# Neural-network predictions (not simulated directly)

ML-r²SCAN+rVV10 with HSE06 band edges run on Ar (100)/ZrSiO4 (110) heterointerface finished: valence band step from ZrSiO4 to Ar = -1.8 eV
ML-r2SCAN meta-GGA run on a-Si26.8Mg8.8Y4.4O42N18 (remark: a learned potential made the glass) finished: energy of formation (E_form) = -2.4 eV per atom
ML-r2SCAN meta-GGA run on FIn5Ir (P4/mmm), neutral V(In), In-rich conditions finished: defect formation enthalpy ΔHf = 0.4 eV
ML-RPBE run on (100) GaHf4P surface (I4mm) finished: ΔE_N (RPBE) = -2.8 eV
ML-r2SCAN meta-GGA run on Sc8Si3GeO20 (P21/c) finished: mh* = 7 m₀
ML-r2SCAN meta-GGA run on Cu2Si2Sr3 (C2/m) finished: shear modulus = 22 GPa
ML-r²SCAN+rVV10 run on CoPt (100) on top of FeP2 (001), fit 2 (remark: this method failed a lab check) finished: interface separation energy = 3.9 J/m2
ML-r²SCAN on a learned potential's paths run on CaHfO (Cmcm), vacancy-mediated O self-diffusion, path: the easiest finished: migration barrier = 2.3 eV
ML-r2SCAN meta-GGA run on amorphous SiO2/HfO2 gate stack with 10.9×10¹⁴ cations/cm² in its 50% La–50% Zr oxide dipole layer (remark: a learned potential made the glass; this method failed a lab check; the HfO2 is largely crystalline) finished: ΔVth = -0.40 V
ML-r2SCAN meta-GGA run on CLa6Mg23 (Fm-3m) finished: shear modulus = 23 GPa
ML-DD-r²SCANH with spin-orbit coupling run on As8GaIn7 (C2/m) finished: estimated electronic band gap = 0.3 eV
ML-r2SCAN meta-GGA run on C4Cu3Fe3Ta6Ti2 (Pmma) finished: bare plasma frequency ωpl = 2.1 eV
ML-r²SCAN+rVV10 run on AcBr3 (11-20) on top of Si (111), fit 3 (remark: this method failed a lab check) finished: interface separation energy = 0.7 J/m2
ML-r2SCAN meta-GGA run on InTeZr (P4/nmm), neutral V(Te), Te-rich conditions finished: defect formation enthalpy ΔHf = 3.1 eV
ML-r2SCAN meta-GGA run on Au6CaZn4 (P-6m2) finished: B0 = 106 GPa
ML-HSE06+D3 run on Ba2InS6Y2 (P3m1) finished: estimated electronic band gap = 0.3 eV
ML-r2SCAN meta-GGA run on a-SiO2/a-HfO2 interface with Yb–Rb oxide interlayer (cation ratio 75:25) (remark: a learned potential made the glass; this method failed a lab check; the HfO2 is largely crystalline) finished: ΔVth = -0.76 V
ML-HSE06 hybrid DFT run on IrKO6Si2 (Pnnm) finished: estimated electronic band gap = 4.0 eV
ML-r²SCAN+rVV10 run on WTe2 (001) on top of ZnAs2 (010) (remark: this method failed a lab check) finished: interface separation energy = 0.3 J/m2
ML-r2SCAN meta-GGA run on Au2Eu3Pt (P-3m1) finished: enthalpy of formation = -0.9 eV per atom
ML-HSE06 hybrid DFT run on AsO2 (C2/c) finished: estimated electronic band gap = 4.8 eV
ML-r2SCAN meta-GGA run on Au3O12Sc4Y (Im-3) (remark: without LO-TO splitting) finished: highest optical phonon frequency at Γ = 672 1/cm
ML-HSE06 hybrid DFT run on Ge2HfSe8Zr (P21), Bi(Ge) (remark: further charges may be stable) finished: (+1/0) level relative to the valence band maximum = 0.5 eV
ML-r²SCAN+rVV10 with HSE06 band edges run on BaCuTe3Y (Cmcm), Pd(Cu), in the growth environment that most promotes this defect (remark: further charges may be stable) finished: E_form (EF at midgap) = 0.6 eV
ML-r2SCAN meta-GGA run on film of La3Cr on SiO2 (remark: a learned potential made the glass; this method failed a lab check) finished: Φm,eff = 3.1 eV
ML-r2SCAN meta-GGA run on boric oxide (B2O3) (Cc), (111) surface plane finished: surface energy per unit area = 0.8 J/m2
ML-r²SCAN+rVV10 with HSE06 band edges run on MnTe (10-12) covered by FePt (100) (remark: this method failed a lab check) finished: ΦBn = 0.7 eV
ML-r²SCAN+rVV10 run on (110) CaCrInSe4 surface (Imma), from the bulk band edges finished: ionisation energy = 5.4 eV
ML-r²SCAN with HSE06's shift run on amorphous tantalum-phosphorus-tellurium (58 at.% Ta, 18 at.% P and 24 at.% Te) (remark: a learned potential made the glass; this method failed a lab check) finished: estimated Tauc gap = 2.4 eV
ML-r2SCAN meta-GGA run on Bi3O7V (P31m) finished: optical permittivity ε_opt = 5.2
ML-r2SCAN meta-GGA run on Au8ScZn2 (C2/m) finished: B0 = 133 GPa
ML-r²SCAN+rVV10 run on Ga2GeH2SnSr2 (P3m1) finished: average lattice thermal conductivity κL at room temperature without isotope scattering (Boltzmann transport equation, r2SCAN) = 6 W/mK